Within ML-DFT (r2SCAN), yttrium hafnium fluoride (YHf2F11) in Ibam, no. 72 is found to have a vibrational free energy (600 K) of -90 meV/atom.

CaPt2In2 intermetallic in P21/m, no. 11 was studied in ML-DFT (r2SCAN), where its resistivity times mean free path equals 17 ×10⁻¹⁶ Ω m².